# Predictions of a model fitted to DFT for possibly hypothetical materials (not simulated directly)

Calculations on LiTaOsSn (F-43m) with ML-r²SCAN yield a shear modulus of 90 GPa. Calculations on TlCeP2S6 (P2_1/c) with ML-r²SCAN+rVV10 yield a formation energy of -0.98 eV/atom. Calculations on BaAl2Pb2O8 (I4_1/acd) with ML-HSE06 yield an electronic permittivity of 3.87. Calculations on the junction between PbHfxTi1−xO3 (x = 0.25) and KTaO3, pseudomorphic on SrTiO3(001) with an ML model of a dielectric-dependent hybrid + SOC (remark: this method failed a lab check) yield an electron barrier from the first layer into the second of 0.18 eV. With ML-r²SCAN+rVV10, we obtain for ScSb3Te6 (P2_1/c) an electron effective mass of 0.51 m_e. With ML-r²SCAN+rVV10, we obtain for Pm-3m HoRh(111) grown on Fm-3m Pd(111), fit 2 (remark: this method failed a lab check) a work of separation of 3.86 J/m². With ML-r²SCAN+rVV10, we obtain for P6/mmm TiB2(10-11) on P-3c1 Mg4Nb2O9(0001) (remark: this method failed a lab check) a work of separation of 0.92 J/m². Calculations on Cd2SiPo4 (I-4) with ML-vdW-DF3-opt2 yield a formation energy of -0.03 eV/atom. With ML-HSE06 + SOC, we obtain for the junction between InxGa1−xP (x = 0.5625) and In0.5Al0.5As0.4375P0.5625, pseudomorphic on In0.4375Ga0.5625P(001) (remark: this method failed a lab check) an electron barrier from the first layer into the second of 0.09 eV. With ML-r²SCAN+rVV10, we obtain for InYO (R-3m) a plasma frequency of 3.90 eV. With an ML model of a dielectric-dependent hybrid + SOC, we obtain for the junction between Ca0.5Pb0.5Zr0.25Ti0.75O3 and K0.5Na0.5Ta0.75Nb0.25O3, pseudomorphic on BaSnO3(001) (remark: this method failed a lab check) a hole barrier from the first layer into the second of 0.87 eV. Calculations on CsRb3Tb4Te6Se2(10-17) surface (R-3m) (from the bulk band edges) with ML-HSE06 (remark: 4f levels left out) yield an ionization potential of 4.43 eV. With ML-r²SCAN, we obtain for the LaPd3/GaN(0001) interface an interface energy of 1.18 J/m². With ML-r²SCAN+U, we obtain for C4H18Cl4CoN8O4 (P2_1/c) a shear modulus of 9.0 GPa. Calculations on a cobalt atom occupying a tellurium lattice site in Cs2Hg2Te2S (C2/m) with ML-r²SCAN with HSE06 band edges (remark: further charges may be stable) yield a transition level above valence band (0/-1) of 1.08 eV. With ML-r²SCAN, we obtain for HgMnSe2(102) surface (I-42d) (from the bulk band edges) an ionization potential of 5.82 eV.